Estimated by a model fitted to DFT

ML-estimated HSE06 hybrid DFT predicts that a pair made of Hf-site Nb and Hf-site As (NbHf–AsHf) in baddeleyite-type HfO<sub>2</sub> has a binding energy (positive if they attract) (between neutral defects) of 1.14 eV.

surrogate HSE06 hybrid DFT gives interstitial K next to interstitial O in 4H-SiC in P63mc a binding energy (positive if they attract) (Fermi level at the valence band's top) of 0.35 eV.